ML estimates for real and hypothetical materials:

Task: estimate the ML-r2SCAN with HSE06 band edges result for interstitial H (H(i)) in ScVO4 (space group I4_1/a, tetragonal) (remark: further charges may be stable).
Answer: transition level ε(+1/0) measured from the VBM 2.7 eV

Task: estimate the ML-HSE06 result for RbAuPaSe3 (space group Cmcm, orthorhombic).
Answer: estimated bandgap energy 2.2 eV

Q: What does ML-r2SCAN+rVV10 with HSE06 band edges give for P42/mnm GeO2(100) on P-3m1 BaMg2As2(10-11)?
A: The valence-band offset (film minus the substrate) is -3.7 eV.

Q: What does ML-HSE06 give for Na2ReBr6 (space group P-31m, trigonal)?
A: The ε∞ is 3.6.

Task: estimate the ML-r2SCAN result for ordered PtGe0.5Si0.5 (space group P2_1/c, monoclinic).
Answer: bare plasma frequency ωpl 4.2 eV

Task: estimate the ML-r2SCAN+rVV10 result for a-(SnO2)0.86(ZrO2)0.14 (remark: a learned potential made the glass).
Answer: ρ 6.4 g/cc

Task: estimate the ML-r2SCAN+rVV10 result for SbAsH14C24Br4O12 (space group P1, triclinic).
Answer: hole effective mass 8 m₀

Task: estimate the ML-r2SCAN+rVV10 result for CaSnO3(010) [Pnma] with a NiSi(001) [Pnma] overlayer (remark: this method failed a lab check).
Answer: interfacial work of separation 2.5 J m⁻²

Q: What does ML-r2SCAN give for Sr3Nb4O8Te (space group P4/n)?
A: The static εr is 17.

Q: What does ML-r2SCAN give for YInSe2 (space group P2_1/c, monoclinic)?
A: The electron effective mass is 0.5 m₀.

Task: estimate the ML-r2SCAN with hybrid band edges result for Nd0.6Al0.4O1.5 on a 3C-SiC substrate (remark: a learned potential made the glass; this method failed a lab check; 4f levels left out).
Answer: conduction-band offset (insulator minus the semiconductor) 2.9 eV

Task: estimate the ML-HSE06 on a learned potential's paths result for O vacancy (V(O)) diffusion in Y3GaO6 (space group Ia-3, cubic) (ion charge: -2, path: the easiest).
Answer: migration barrier 0.7 eV